Surrogate-model predictions

estimated r2SCAN+rVV10 gives HfO2(210) [Pca2_1] on SrZnO2(100) [Pnma] an ideal work of separation of 1.4 J m⁻².
estimated r2SCAN+rVV10 gives Fe(110) deposited on SrMoO4(112) (remark: this method failed a lab check: a work of adhesion's change between two substrates) an ideal work of separation of 1.2 J m⁻².
estimated r2SCAN+rVV10 gives Pm-3m TmMg(100) on P-3m1 MgCl2(0001) (remark: this method failed a lab check: work of separation) an ideal work of separation of 0.4 J m⁻².
estimated r2SCAN+rVV10 predicts that SrGa4(103) [I4/mmm] on Rh(111) [Fm-3m] has an ideal work of separation of 3.2 J m⁻².
estimated r2SCAN+rVV10 predicts that BaMoO3(111) [Pm-3m] on GaSe(0001) [P6_3/mmc] (remark: this method failed a lab check: work of separation) has an ideal work of separation of 0.8 J m⁻².
estimated r2SCAN+rVV10 predicts that Ta4AlC3(0001) [P6_3/mmc] on Ta5B6(010) [Cmmm] has an ideal work of separation of 6.1 J m⁻².
estimated r2SCAN+rVV10 gives PdCu3(111) [Pm-3m] on BaTe3(100) [P-42_1m] (remark: this method failed a lab check: work of separation) an ideal work of separation of 1.6 J m⁻².
estimated r2SCAN+rVV10 predicts that Co(10-11) [P6_3/mmc] on AlSb(110) [F-43m] (remark: this method failed a lab check: work of separation) has an ideal work of separation of 2.2 J m⁻².
estimated r2SCAN+rVV10 gives Cmcm Y3Ge4(001) on I4/mmm Ba4Sb2O(001) (remark: this method failed a lab check: work of separation) an ideal work of separation of 1.1 J m⁻².